These notes report only estimates from a machine-learned model of what the named methods would give, not calculations or measurements. Some random noise has been added.

Surrogate DFT-r2SCAN | the C_i defect where Zr5Ge3 meets Si (110) (remark: an idealized interface) | segregation energy (negative when the best interface site is more stable than a site inside the semiconductor) | about -2.8 eV
According to surrogate DFT-r2SCAN, the interfacial segregation energy for Be5Au on Si (001) with interstitial Cr at the interface (remark: an idealized interface) equals about -1.07 eV.
Turning to an extra B atom between lattice sites at the interface of Ge (001) with an overlayer of Pb (remark: an idealized interface), the surrogate DFT-r2SCAN interfacial dopant segregation energy amounts to -2.6 eV.
[surrogate DFT-r2SCAN] The interfacial dopant segregation energy for the P_Ge substitutional defect at the plane of contact between amorphous Tm0.9Zn0.1O1.45 and Ge (001) (remark: an idealized interface; a learned potential made the glass) is -3.2 eV.
This section concerns Ga substituting for Si sitting between the Cd (hcp) film and the Si (001) surface (remark: an idealized interface), whose segregation energy (final minus initial energy as the dopant leaves the semiconductor interior for the best interface site) in surrogate DFT-r2SCAN is -0.8 eV.
Density functional theory with surrogate DFT-r2SCAN puts the bulk-to-interface segregation energy for an interface between amorphous Ta0.7Ga0.3O2.2 and Si (001) containing substitutional B (remark: an idealized interface; a learned potential made the glass) at about -0.2 eV.
What does surrogate DFT-r2SCAN give for the interfacial segregation energy (energy at the preferred interface site, taking the semiconductor interior as zero) of In on the Si sublattice at the interface between Pt2Ga3 and Si (111) (remark: an idealized interface)? about -1.7 eV.
